Estimates for ideal, clean interfaces

Compound & Functional & Remark & Work of separation [J/m^2] \\
\hline
cubic V3Ge(110) on an orthorhombic PbZrO3(100) substrate & ML-r²SCAN+rVV10 & this method failed a lab check: work of separation & 2.62 \\
β-Mn-type Mo3Al2C(110) on a bcc V(110) substrate & ML-r²SCAN+rVV10 & - & 4.44 \\
Fd-3m ZrW2(110) on R-3c RhF3(01-12) & ML-r²SCAN+rVV10 & this method failed a lab check: work of separation & 3.5 \\
cubic LuMg(100) on a cubic Ge(100) substrate & ML-r²SCAN+rVV10 & this method failed a lab check: work of separation & 2.68 \\
P4/mmm CuAu(101) on P-3m1 HfS2(0001) & ML-r²SCAN+rVV10 & this method failed a lab check: work of separation & 0.66 \\
Pm-3m ThTe(111) on P63/mmc Ta3AlC2(0001) & ML-r²SCAN+rVV10 & - & 2.86 \\
tetragonal WSi2(110) on a hexagonal SrAgP(10-12) substrate & ML-r²SCAN+rVV10 & this method failed a lab check: work of separation & 1.82 \\
hexagonal TaSi2(0001) on an α-Ti3AlC2(0001) substrate & ML-r²SCAN+rVV10 & - & 4.78 \\
1T-PdTe2(0001) on a cubic InP(111)B substrate & ML-r²SCAN+rVV10 & this method failed a lab check: work of separation & 0.65 \\
tetragonal ZrAl3(101) on a rock-salt LiI(110) substrate & ML-r²SCAN+rVV10 & this method failed a lab check: work of separation & 0.44 \\
orthorhombic Sr2Ge(100) on a rhombohedral AlF3(01-12) substrate & ML-r²SCAN+rVV10 & - & 0.69 \\
tetragonal MnPd(001) on a cubic DyH2(110) substrate & ML-r²SCAN+rVV10 & - & 1.99 \\
tetragonal CuAlSe2(110) on a tetragonal AlGaAs2(100) [zincblende (110)] substrate & ML-r²SCAN+rVV10 & - & 1.54 \\
cubic C(111) on a rhombohedral Ba2PCl(10-14) substrate & ML-r²SCAN+rVV10 & - & 1.58 \\
NaTl-type LiGa(111) on a cubic Nb3Sn(111) substrate & ML-r²SCAN+rVV10 & - & 2.58 \\
trigonal ZrTe2(0001) on a rhombohedral CrGeTe3(0001) substrate & ML-r²SCAN+rVV10 & this method failed a lab check: work of separation & 0.32 \\
fcc Pt(110) on a hexagonal LaCu2(10-11) substrate & ML-r²SCAN+rVV10 & - & 4.41 \\
tetragonal TaAs(101) on an orthorhombic CrB(010) substrate & ML-r²SCAN+rVV10 & - & 4.07 \\
antifluorite Rh2P(110) on a hexagonal Re(0001) substrate & ML-r²SCAN+rVV10 & - & 4.18 \\
Pm-3m CoGa(111) on P63/mmc Zr2InN(0001) & ML-r²SCAN+rVV10 & - & 4.66 \\
bcc Nb(110) on a tetragonal KN3(112) substrate & ML-r²SCAN+rVV10 & this method failed a lab check: work of separation & 0.78 \\
bcc Mo(110) on a bcc W(111) substrate & ML-r²SCAN+rVV10 & - & 5.13 \\
hexagonal TaB2(10-12) on a cubic RuAl(100) substrate & ML-r²SCAN+rVV10 & - & 5.14 \\
hexagonal Hf3Al3C5(0001) on an orthorhombic OsP2(010) substrate & ML-r²SCAN+rVV10 & this method failed a lab check: work of separation & 2.76 \\